Estimates from a network trained on simulations for known or invented materials.

* (001) Al2 Ge1 Te1 surface (P-4m2, No. 115): ML-r2SCAN meta-GGA γ_surf 0.73 J/m2
* (001) C₁₅H₁₀BrFO₃S surface (P-1, No. 2): ML-r²SCAN+rVV10 γ_surf 0.09 J/m2